Machine-learning estimates, not calculations

Formula & Symmetry & Case & Functional & Remark & Result \\
\hline
cuprite Cu$_{2}$O & - & complex formed by a vacant O site and Zr on the Cu site & ML-predicted hybrid DFT (HSE06) & shallow levels aren't counted & transition level ε(0/+1) measured from the VBM 1.45 eV \\
corundum (Al$_{2}$O$_{3}$) & - & complex formed by a vacant O site and Nb on the Al site & ML-hybrid DFT (HSE06) & shallow levels aren't counted & transition level ε(−1/0) measured from the VBM 6.44 eV \\
monoclinic HfO2 & P21/c & interstitial Co next to interstitial Mn & ML-estimated hybrid DFT (HSE06) & shallow levels aren't counted & transition level ε(0/+1) measured from the VBM 3.96 eV \\
AlN (aluminum nitride) & - & complex formed by Li at an interstitial site and Ga on the Al site & ML-hybrid DFT (HSE06) & shallow levels aren't counted & transition level ε(−1/+1) measured from the VBM 5.27 eV \\